Machine-learning estimates (not first-principles results)

At the ML-r2SCAN+rVV10 level, a ZnRh2SiS6(10-10) slab (P-31c, no. 163) (from the bulk band edges) shows an IP of 5.86 eV. According to ML-PBEsol+SOC, Y2InAl2 (Cmmm, no. 65) has a bulk resistivity at room temperature of 30.9 uOhm cm. At the ML-HSE06 level, a Ga2(CN2)3(01-12) slab (R-3c, no. 167) (from the bulk band edges) shows an IP of 7.74 eV. At the ML model of the study of adsorption in HSE06 (starting from r2SCAN's structures) level, the (010) surface of InCuW2O8 (P2/c) shows a CO adsorption energy (HSE06) of -0.70 eV. At the ML-r²SCAN level, NiCoAu6 (P4/mmm) shows a modulus of rigidity of 27.0 GPa. At the ML-r²SCAN level, SrCdAsH (P63mc) shows an effective mass of electrons of 0.167 m₀. At the ML-r2SCAN with HSE06 band edges level, promethium replacing barium (Pm_Ba) in Ba3In2As4 (C2/c, no. 15) (in the growth environment that most promotes this defect) (remark: further charges may be stable) shows a formation energy for E_F in the middle of the band gap of 0.75 eV. According to ML-r2SCAN+rVV10, the Rh(001)/Y-terminated aluminium diboride-type YB2(11−21) interface (remark: this method failed a lab check) has an ideal work of separation of 4.10 J/m2. According to ML-r2SCAN+rVV10 with HSE06 band edges, α-MoB(001) on top of cubic GaP(100) (remark: this method failed a lab check) has an electron injection barrier of 1.49 eV. At the ML-r²SCAN level, the (001) surface of TiMnGa2 (I4/mmm) shows a work function of 4.23 eV. According to ML-r²SCAN, the Nb_Al–Al_Nb double antisite in Nb3Al2 (P4/mbm, no. 127) (charge: 0) has a formation energy of a pair of neighbouring anti-site defects of 2.76 eV. According to ML-r2SCAN+rVV10, (Na2O)0.595(MgO)0.347(P2O5)0.058 glass (remark: a learned potential made the glass) has a Young's modulus E of 50.4 GPa. According to ML-r2SCAN+rVV10, Al2HfS5 (P63mc) has an effective mass of electrons of 0.64 m₀. At the ML-r2SCAN+rVV10 level, (In2O3)0.333(Ga2O3)0.274(GeO2)0.291(P2O5)0.103 glass (remark: a learned potential made the glass) shows a formation energy E_f of -1.96 eV/atom. According to ML-r2SCAN+rVV10, the In(101)/thortveitite-type Y2Si2O7(111) interface (remark: this method failed a lab check) has an ideal work of separation of 0.50 J/m2. According to ML-r²SCAN, Ti2NbSb (P42/mmc, no. 131) has a formation energy from the elements of -0.35 eV/atom. At the ML-r2SCAN, quasi-harmonic to first order level, Sc3Co (Pnma, no. 62) shows a mean linear thermal expansion coefficient at 300 K from r2SCAN of 10.8 ×10⁻⁶ K⁻¹. According to ML-r2SCAN+rVV10, a PtSnSe(110) slab (P213, no. 198) has an IP of 5.10 eV. According to ML-r²SCAN, the Au_In–In_Au double antisite in Tm2Au2In (P4/mbm, no. 127) (charge: 0) has a formation energy of a pair of neighbouring anti-site defects of 1.24 eV. At the ML-r2SCAN+rVV10 with HSE06 band edges level, neodymium replacing strontium (Nd_Sr) in BaSr2As2 (P-3m1, no. 164) (remark: further charges may be stable; 4f levels left out) shows a (+/0) thermodynamic transition level above the valence band edge of 1.95 eV. At the ML-r²SCAN level, Ag8Ge16Si8Se68 glass (remark: a learned potential made the glass) shows a total dielectric constant (electronic + ionic) of 10.3. According to ML-r2SCAN+rVV10 with HSE06 band edges, hexagonal Ho(10-10) on top of monoclinic As2Se3(010) (remark: this method failed a lab check; 4f levels left out) has an electron injection barrier of 1.10 eV. At the ML-r²SCAN level, CaMg4Ga3Sn6Rh24 (I-4m2, no. 119) shows a bulk modulus K of 180 GPa. At the ML-r²SCAN level, Zr4Rh2AgAu (R-3m, no. 166) shows a formation energy from the elements of -0.52 eV/atom. According to ML-HSE06, the sulfur vacancy (V_S) in Lu6AlInS12 (P-1, no. 2) (remark: further charges may be stable) has a (+/0) thermodynamic transition level above the valence band edge of 2.28 eV. According to ML-r²SCAN, the largely disordered CuHf–amorphous Al2O3 interface (remark: a learned potential made the glass; this method failed a lab check) has an eWF of 3.67 eV. At the ML-r2SCAN with HSE06 band edges level, F vacancy in Rb2VOF5 (I4mm) (in the growth that favours it most) (remark: further charges may be stable) shows a formation energy for E_F in the middle of the band gap of -0.39 eV. At the ML-HSE06 level, GaP2O6F (C2) shows an optical dielectric constant of 2.47. At the ML-r²SCAN level, AgZrSnS4 (Imma) shows a formation energy from the elements of -0.95 eV/atom. According to ML-r²SCAN, NaLi2Ag3Pb3F18 (P42nm, no. 102) has an effective mass of electrons of 0.73 m₀. At the ML-r2SCAN with HSE06 band edges level, Ge on Be's site in Ag2BeGeSe4 (I-4) (in the growth that favours it most) (remark: further charges may be stable) shows a formation energy for E_F in the middle of the band gap of 0.99 eV. According to ML-r2SCAN with HSE06 band edges, Ni3Sn4 on a F-terminated diamond(111) substrate (remark: this method failed a lab check) has an electron injection barrier of 0.88 eV.